# Estimates from a network trained on simulations for real and hypothetical materials (not simulated directly)

triclinic C<sub>9</sub>H<sub>11</sub>ZrO<sub>5</sub>S (#2) was studied in ML-r2SCAN+rVV10, where its crystal binding energy relative to isolated atoms equals 5.04 eV atom⁻¹.
Within ML-r²SCAN, orthorhombic Co<sub>3</sub>Ta<sub>2</sub>P (#38) is found to have a crystal binding energy relative to isolated atoms of 6.06 eV atom⁻¹.
Within ML-r2SCAN+rVV10, tetragonal Mg<sub>12</sub>TeSe<sub>3</sub>O<sub>8</sub> (#136) is found to have a crystal binding energy relative to isolated atoms of 4.63 eV atom⁻¹.
hexagonal Hf<sub>6</sub>MgSb<sub>2</sub> (#189) was studied in ML-r²SCAN, where its crystal binding energy relative to isolated atoms equals 5.30 eV atom⁻¹.
monoclinic TaScCd<sub>2</sub>Se<sub>6</sub> (#14) was studied in ML-r²SCAN, where its crystal binding energy relative to isolated atoms equals 3.96 eV atom⁻¹.
hexagonal Sn<sub>4</sub>Mn<sub>6</sub>LaGe<sub>2</sub> (#191) was studied in ML-r²SCAN, where its crystal binding energy relative to isolated atoms equals 3.60 eV atom⁻¹.
Within ML-r²SCAN, Li3MgSbO5 (P-1) is found to have a crystal binding energy relative to isolated atoms of 4.52 eV atom⁻¹.
Within ML-r²SCAN, tetragonal Ta<sub>2</sub>Y<sub>3</sub>O<sub>6</sub> (#139) is found to have a crystal binding energy relative to isolated atoms of 7.23 eV atom⁻¹.